Surrogate-model predictions

Q: What does ML-estimated HSE06 give for beryllium on a lattice site next to iron at an interstitial site in diamond (C) (remark: shallow levels aren't counted)?
A: The transition level below conduction band (+2/+1) is 5.04 eV.

Q: What does ML-HSE06 give for vacancy-mediated carbon diffusion on the selenium sublattice in SeZn in F-43m (zinc-blende, neutral charge state)?
A: The migration barrier is 2.01 eV.